Neural-network predictions for real and hypothetical materials.

Within ML-DFT-r2SCAN, Fe₂Hf₃ (P4/mmm) is found to have a plasma energy of 3.14 eV.